Within ML-HSE06 + spin-orbit coupling, the interface of In0.3125Ga0.6875As0.5625P0.4375 with AlGaAs (Al content 68.75%), strained to GaAs (110) (remark: this method failed a lab check) is found to have a valence band offset ΔEv (positive if lower in Al0.6875Ga0.3125As) of 0.3 eV.

the interface of In0.1875Al0.125Ga0.6875As0.625P0.375 with Al0.25Ga0.75As0.5625P0.4375, strained to GaAs (001) was studied in ML-HSE06 + spin-orbit coupling (remark: this method failed a lab check), where its valence band offset ΔEv (positive if lower in Al0.25Ga0.75As0.5625P0.4375) equals 0.1 eV.

the interface of SiGe (Ge content 90.625%) with In0.5Ga0.5As0.625P0.375, strained to Si (001) was studied in ML-HSE06 + spin-orbit coupling (remark: this method failed a lab check), where its valence band offset ΔEv (positive if lower in In0.5Ga0.5As0.625P0.375) equals 0.5 eV.

Within ML-HSE06 + spin-orbit coupling, AlAs0.1875P0.8125/In0.1875Al0.8125As on InP(001) (remark: this method failed a lab check) is found to have a valence band offset ΔEv (positive if lower in In0.1875Al0.8125As) of -0.2 eV.

Within ML-HSE06 + spin-orbit coupling, Ge0.875Sn0.125/Si0.625Ge0.375 on Ge(001) (remark: this method failed a lab check) is found to have a valence band offset ΔEv (positive if lower in Si0.625Ge0.375) of 0.6 eV.

Cd0.75Mg0.25S/In0.6875Ga0.3125P0.6875Sb0.3125 on Si0.25Ge0.75(001) was studied in ML-HSE06 + spin-orbit coupling (remark: this method failed a lab check), where its valence band offset ΔEv (positive if lower in In0.6875Ga0.3125P0.6875Sb0.3125) equals -2.0 eV.

Al0.5Ga0.5N/In0.25Al0.6875Ga0.0625N on AlN(10−10) was studied in ML-HSE06 + spin-orbit coupling (remark: this method failed a lab check), where its valence band offset ΔEv (positive if lower in In0.25Al0.6875Ga0.0625N) equals -0.3 eV.

the interface of indium phosphide with Al0.0625Ga0.9375As0.9375P0.0625, strained to InP (001) was studied in ML-HSE06 + spin-orbit coupling (remark: this method failed a lab check), where its valence band offset ΔEv (positive if lower in Al0.0625Ga0.9375As0.9375P0.0625) equals -0.6 eV.

Within ML-HSE06 + spin-orbit coupling, the interface of aluminum arsenide with ZnSSe (Se content 87.5%), strained to GaAs (001) (remark: this method failed a lab check) is found to have a valence band offset ΔEv (positive if lower in ZnS0.125Se0.875) of 0.5 eV.

the interface of InGaAs (In content 18.75%) with In0.5Ga0.5As0.875P0.125, strained to GaAs (001) was studied in ML-HSE06 + spin-orbit coupling (remark: this method failed a lab check), where its valence band offset ΔEv (positive if lower in In0.5Ga0.5As0.875P0.125) equals 0.0 eV.

Within ML-HSE06 + spin-orbit coupling, the interface of GaAsSb (Sb content 87.5%) with InAlSb (In content 12.5%), strained to AlAs0.25Sb0.75 (001) (remark: this method failed a lab check) is found to have a valence band offset ΔEv (positive if lower in In0.125Al0.875Sb) of 0.2 eV.

the interface of gallium antimonide with In0.125Al0.875As0.9375Sb0.0625, strained to InAs (001) was studied in ML-HSE06 + spin-orbit coupling (remark: this method failed a lab check), where its valence band offset ΔEv (positive if lower in In0.125Al0.875As0.9375Sb0.0625) equals 0.7 eV.

the interface of aluminum nitride with In0.25Al0.5625Ga0.1875N, strained to GaN (0001) was studied in ML-HSE06 + spin-orbit coupling (remark: this method failed a lab check), where its valence band offset ΔEv (positive if lower in In0.25Al0.5625Ga0.1875N) equals -0.4 eV.

the interface of In0.5Al0.0625Ga0.4375P with Zn0.4375Cd0.1875Mg0.375S, strained to AlP (001) was studied in ML-HSE06 + spin-orbit coupling (remark: this method failed a lab check), where its valence band offset ΔEv (positive if lower in Zn0.4375Cd0.1875Mg0.375S) equals 1.4 eV.

Within ML-HSE06 + spin-orbit coupling, the interface of AlGaSb (Al content 62.5%) with InAlAs (In content 37.5%), strained to InP (110) (remark: this method failed a lab check) is found to have a valence band offset ΔEv (positive if lower in In0.375Al0.625As) of 1.0 eV.

the interface of In0.75Ga0.25As0.625P0.375 with In0.5Al0.0625Ga0.4375As, strained to In0.375Ga0.625As (001) was studied in ML-HSE06 + spin-orbit coupling (remark: this method failed a lab check), where its valence band offset ΔEv (positive if lower in In0.5Al0.0625Ga0.4375As) equals -0.1 eV.